# Properties predicted by machine learning (not simulated directly)

[an ML model of the study of adsorption in HSE06 (starting from r2SCAN's structures)] orthorhombic V14WFe (130) surface [#65]: ΔE_ads(OH) at the HSE06 level = -2.1 eV
[ML-DFT-r2SCAN] Ti alloyed with Cl (T = 700 K): Gibbs free energy of grain boundary segregation = -0.4 eV
[ML-DFT-r2SCAN] cubic Y8Mg9Zn3Ge12O48 (110) surface [#230]: VBM depth below vacuum = 6.0 eV
[ML-r2SCAN+rVV10] delafossite-type PtCoO2(01−12)–Cr(110) interface (remark: this method failed a lab check): ideal work of separation = 3.6 J/m²
[ML-DFT-r2SCAN] Ti2V3Ir [R-3m]: ΔHf = -0.5 eV per atom
[ML-DFT-r2SCAN] hexagonal AuBi (21-30) surface [#194]: work function φ = 4.3 eV
[ML-r2SCAN+rVV10] amorphous Si73Sr18La9 oxide (remark: a learned potential made the glass): Young's modulus = 65 GPa
[ML-r2SCAN+rVV10] I4/mmm Ba2SnO4(001) on P6322 BaAl2O4(0001) (remark: this method failed a lab check): ideal work of separation = 2.0 J/m²
[ML-r2SCAN+D3] amorphous As14Te58Se28 (remark: a learned potential made the glass): ΔEf = 0.1 eV per atom
[ML-DFT-r2SCAN] wurtz-stannite Ag2CdSnS4, at 300 K: kL (no isotope scattering) = 0.8 W/(m·K)
[ML-r2SCAN+rVV10] cubic Cr3Te (210) surface [#223]: work function φ = 4.0 eV
[ML-r2SCAN+rVV10] a-Lu0.56Ta0.25Zr0.19O1.85 (remark: a learned potential made the glass): ρ = 8.3 g cm⁻³
[ML-DFT-r2SCAN] tetragonal Hf9Pt4Au [#123]: bulk modulus B = 159 GPa
[ML-DFT-r2SCAN] SnV [Pm-3m], (221) surface: work function φ = 4.3 eV
[ML-r2SCAN+rVV10] amorphous silicon boron oxynitride (B/(Si+B) = 0.25, N/(N+O) = 0.48) (remark: a learned potential made the glass): Young's modulus = 132 GPa
[ML-DFT-r2SCAN] hexagonal NiB2 [#191]: modulus of rigidity (G) = 103 GPa
[ML-DFT-r2SCAN] monoclinic CsRe2W8Si20N40 (010) surface [#6]: fluorine adsorption energy calculated with the r²SCAN functional = 0.1 eV
[ML-RPBE] tetragonal Zr4InGeN2 (110) surface [#82]: *CO adsorption energy ΔE from RPBE = -1.4 eV
[ML-DFT-r2SCAN] amorphous SiO2/HfO2 gate stack with 75% Ta–25% Al oxide dipole layer (remark: a learned potential made the glass; this method failed a lab check; the HfO2 is largely crystalline): ΔVth = -0.03 V
[ML-r2SCAN+rVV10] monolayer MoTe2 on Td-WTe2: unrelaxed separation energy per unit area = 0.3 J/m²
[ML-r2SCAN with HSE06 band edges] hexagonal Na3HoSi2O7 [#176], zirconium dopant on a holmium site (ZrHo) (remark: further charges may be stable; 4f levels left out): (+1/0) CTL above the VBM = 5.1 eV
[ML-DFT-r2SCAN] Na2Pr3HfSb3F12 [I-4] (remark: without LO-TO splitting): highest-frequency Γ mode without LO–TO splitting = 425 cm-1
[ML-DFT-r2SCAN] orthorhombic YAlBi2N4 [#33] (remark: without LO-TO splitting): highest-frequency Γ mode without LO–TO splitting = 755 cm-1
[ML-DFT-r2SCAN] hexagonal Mg2AuAl3 (10-10) surface [#194]: work function φ = 3.9 eV
[ML-r2SCAN+U] CaAlF5 [P21/c], Ca and Al on each other's sites, charge: 0: E_f (close antisite pair) = 2.7 eV
[ML-r2SCAN+rVV10] monoclinic SnS2O6F2 (100) surface [#14], from the bulk band edges: VBM depth below vacuum = 7.6 eV
[ML-DFT-r2SCAN] Tl2In4Ga4Te19 [P-4], (100) surface: VBM depth below vacuum = 5.4 eV
[ML-r2SCAN+rVV10 with HSE06 band edges] BaCe2NiS5 [I4/mcm], Ni on Ce's site, in the growth that favours it most (remark: further charges may be stable): defect formation energy at mid-gap = 1.4 eV
[ML-r2SCAN+rVV10 with HSE06 band edges] F-43m AgI(110) covered by Fd-3m LaMg2(100) (remark: this method failed a lab check): Schottky barrier height for electrons = 0.5 eV
[ML-r2SCAN+D4] monoclinic HfTlBiI2 [#7]: modulus of rigidity (G) = 9 GPa
[ML-DFT-r2SCAN] tetragonal In4C3Sb (001) surface [#139]: specific surface energy = 0.2 J/m²
[ML-HSE06 + SOC] ZnxCd1−xSe (x = 0.8125)/AlxGa1−xAs (x = 0.125) interface (substrate: GaAs(001)) (remark: this method failed a lab check): band offset VBM(Zn0.8125Cd0.1875Se) − VBM(Al0.125Ga0.875As) = -0.8 eV